Neither calculated nor measured, every value below is a machine-learned model's estimate of what the named method would find. Some random noise has been added.

This section concerns the Au_i–Fe_Ge pair in zinc-blende Si0.5Ge0.5 (alloy in an ordered configuration), whose pairing energy for neutral defects (> 0 is attractive) in surrogate HSE06 is about 1.3 eV.
System: a pair made of Ag incorporated on the Si sublattice and W incorporated on the Si sublattice in zinc-blende Si₀.₅Ge₀.₅ (F4̄3m, #216, atomically ordered alloy); functional: surrogate HSE06; complex binding energy for neutral pair from neutral constituents (> 0 is attractive): about 0.50 eV.
In the case of the complex formed by an O dopant on a Si site and a Co dopant on a Si site (OSi–CoSi) in zinc-blende GeSi (F-43m, cubic, ordered alloy phase), the E_b (neutral defects, energy released on pairing) from surrogate HSE06 is 1.4 eV.
The surrogate HSE06 value of the binding energy of the added interstitial for the complex formed when an extra Cr atom between lattice sites joins the vacancy-dopant cluster AlV in diamond cubic silicon (remark: all defects neutral) is 2.4 eV.
The E_bind for neutral defects (> 0 is attractive) for Bi on Ge's site next to Cr on Ge's site in diamond-cubic Ge (Fd-3m), according to surrogate HSE06, is 1.3 eV.
Applied to the defect in α-Ge made by adding an extra F atom between lattice sites to a complex of one vacancy and one In on adjoining lattice sites (remark: all defects neutral), surrogate HSE06 gives the binding energy of the added interstitial as 1.6 eV.
Property: interstitial trapping energy (energy before capture minus energy after, neutral charge states throughout); system: an interstitial Mn atom added to the dopant-decorated vacancy Be2V in elemental silicon-I; surrogate HSE06 value: about 2.78 eV.
In surrogate HSE06, the E$_{b}$ for neutral defects (positive = bound) associated with the beryllium-chromium pair (Be$_{\mathrm{Si}}$–Cr$_{\mathrm{i}}$) in zinc-blende SiGe (atomically ordered alloy) is 1.9 eV.
What does surrogate HSE06 give for the interstitial binding energy (relative to the existing neutral cluster and a distant neutral interstitial, positive if bound) of the W_i defect added to a monovacancy with four Sb substituted in its first shell in elemental silicon (Si)? 1.1 eV.
In the surrogate HSE06 description of a Sc–Mn defect pair (Sc$_{\mathrm{i}}$–Mn$_{\mathrm{Si}}$) in Si-I, the E$_{b}$ (> 0 is attractive) for neutral defects is 2.2 eV.
Modelling Ag on Ge's site next to interstitial Nb in zinc-blende SiGe (F-43m, an ordered alloy) with surrogate HSE06, one finds that the E_bind for neutral defects (positive if bound) is 1.86 eV.
For the Co–Hf complex (Co_Si–Hf_i) in zinc-blende SiGe (No. 216, chemically ordered alloy), surrogate HSE06 gives the binding energy (energy cost of separating the pair) for neutral defects as about 2.6 eV.
This section concerns Pt on Si's site next to interstitial Sc in zinc-blende SiGe (F-43m, an ordered alloy), whose E$_{bind}$ for neutral defects (positive means attraction) in surrogate HSE06 is about 2.0 eV.
The short answer is that the surrogate HSE06 binding energy of the added interstitial for interstitial Na added to a cluster of four Sn substituted next to a vacancy in diamond-cubic Ge (Fd-3m) (remark: all defects neutral) is 0.6 eV.
For reference, the surrogate HSE06 association energy (neutral pair from neutral constituents, > 0 is attractive) for Fe in an interstitial position neighboring a Ba-for-Ge substitution (Fe_i–Ba_Ge) in zinc-blende Si0.5Ge0.5 (alloy with ordered site occupancy) is about 2.4 eV.
If surrogate HSE06 is used for the In2SV cluster in Ge, the resulting total association energy (energy released when the vacancy and all dopants come together, all species neutral) is 4.1 eV.
For reference, the surrogate HSE06 complex binding energy (positive if bound) for neutral defects for interstitial N next to interstitial Pd in diamond-cubic Ge (Fd-3m) is 1.0 eV.
Estimated binding energy (positive if they attract) (between neutral defects) for B on Ge's site next to interstitial Co in diamond-cubic Ge (Fd-3m) (surrogate HSE06): 1.06 eV.
